{"compound": "Ga0.8125Al0.1875N–Zn0.6875Mg0.3125O heterointerface, coherently strained to (0001)-oriented Cd0.0625Zn0.9375O", "method": "ML-HSE06+SOC", "remark": "this method failed a lab check", "valence band offset Ev(first layer) − Ev(second layer) [eV]": 0.2}
{"compound": "BaWO4 (barium tungstate)", "space_group": "I4_1/a, No. 88", "system": "barium vacancy hopping, ion charge: 2, path: the easiest", "method": "ML-HSE06 on a learned potential's paths", "Em [eV]": 1.5}
{"compound": "SrSO3 (strontium sulfite)", "space_group": "Pbca, No. 61", "system": "(001) facet, from the bulk band edges", "method": "ML-DFT-r2SCAN", "ionization potential [eV]": 6.0}
{"compound": "Sc4Ga2O9 (scandium gallium oxide)", "space_group": "P-3c1, No. 165", "system": "point defect V_O", "method": "ML-DD-RSH-CAM", "remark": "further charges may be stable", "(0/1+) defect level above the top of the valence band [eV]": 4.8}
{"compound": "NaCo2TeO6", "space_group": "R3, No. 146", "system": "300 K", "method": "ML-r2SCAN+U", "phonon thermal conductivity of the isotopically pure crystal [W/m-K]": 9}
{"compound": "AlSi2 (aluminum silicide)", "space_group": "P6_222, No. 180", "method": "ML-r2SCAN, quasi-harmonic to first order", "r²SCAN orientation-averaged coefficient of linear thermal expansion at 300 K [ppm/°C]": 9}
{"compound": "Li11TiZnSb7 (lithium titanium zinc antimonide)", "space_group": "I-42m, No. 121", "system": "300 K", "method": "ML-DFT-r2SCAN", "phonon thermal conductivity of the isotopically pure crystal [W/m-K]": 1.8}
{"compound": "In0.0625Ga0.9375P0.6875Sb0.3125–Ga0.625In0.375P heterointerface, coherently strained to (001)-oriented GaAs", "method": "ML-HSE06+SOC", "remark": "this method failed a lab check", "valence band offset Ev(first layer) − Ev(second layer) [eV]": 0.6}
{"compound": "Ge3C2", "space_group": "R-3m, No. 166", "method": "ML-DFT-r2SCAN", "incompressibility [GPa]": 118}
{"compound": "MoSe2 (molybdenum diselenide)", "space_group": "R3m, No. 160", "system": "point defect Hg_i", "method": "an ML model of the study of a defect (r2SCAN+rVV10, against HSE06's band edges)", "remark": "further charges may be stable", "formation energy of the defect with the Fermi level at mid-gap, under growth conditions that favour it [eV]": 3.1}
{"compound": "HgCdAsBr", "space_group": "P3m1", "method": "ML-r2SCAN+rVV10", "remark": "without LO-TO splitting", "highest optical phonon frequency at Γ [cm⁻¹]": 224}
{"compound": "In3GaSb2As6", "space_group": "Cmc21", "method": "ML-DFT-HSE06", "electronic dielectric constant": 14}